At the ML-r²SCAN level, Cu<sub>3</sub>SnO<sub>5</sub> (P6<sub>3</sub>/mmc) shows an interband ε2 (1 eV) of 3.50. At the ML-r²SCAN level, Ca<sub>2</sub>IrPt<sub>3</sub>In<sub>4</sub> (P-4m2) shows an interband ε2 (1 eV) of 38.8.